Eu<sub>6</sub>Ru<sub>2</sub>O<sub>5</sub>F<sub>17</sub> (P2<sub>1</sub>) was studied in ML-HSE06, where its electronic part of the relative permittivity (ε<sub>el</sub>) equals 3.38. manganese(II) iodide (MnI<sub>2</sub>) (C2/m) was studied in ML-HSE06, where its electronic part of the relative permittivity (ε<sub>el</sub>) equals 4.57. Within ML-HSE06, Li<sub>3</sub>As<sub>4</sub>OAt<sub>2</sub>Cl<sub>4</sub>F<sub>7</sub> (P1) is found to have an electronic part of the relative permittivity (ε<sub>el</sub>) of 2.94. Within ML-HSE06, Ag<sub>2</sub>GaBO<sub>4</sub> (P1) is found to have an electronic part of the relative permittivity (ε<sub>el</sub>) of 4.01. Within ML-r²SCAN, Cs<sub>3</sub>YMg<sub>3</sub>Te<sub>3</sub>As<sub>4</sub>P<sub>2</sub> (P3) is found to have a r2SCAN-calculated ε<sub>inf</sub> of 5.82. Within ML-r²SCAN, BeGaSiP<sub>3</sub> (P3<sub>1</sub>) is found to have a r2SCAN-calculated ε<sub>inf</sub> of 9.1. Within ML-r²SCAN+U and HSE06, KFe(HPO<sub>3</sub>)<sub>2</sub> (P6<sub>3</sub>mc) is found to have an electronic part of the relative permittivity (ε<sub>el</sub>) of 2.82. Within ML-r²SCAN, KLiMgTe<sub>2</sub> (I-4m2) is found to have a r2SCAN-calculated ε<sub>inf</sub> of 4.59. Na<sub>4</sub>WO<sub>5</sub> (C2) was studied in ML-HSE06, where its electronic part of the relative permittivity (ε<sub>el</sub>) equals 2.93. Ba<sub>3</sub>Se<sub>2</sub>Te (P-3m1) was studied in ML-HSE06, where its electronic part of the relative permittivity (ε<sub>el</sub>) equals 4.91. (H3O)2SnF6 (C2/c) was studied in ML-HSE06, where its electronic part of the relative permittivity (ε<sub>el</sub>) equals 2.04. C<sub>8</sub>H<sub>12</sub>N<sub>2</sub>O<sub>2</sub> (P2<sub>1</sub>/c) was studied in ML-r²SCANh, where its electronic part of the relative permittivity (ε<sub>el</sub>) equals 2.68.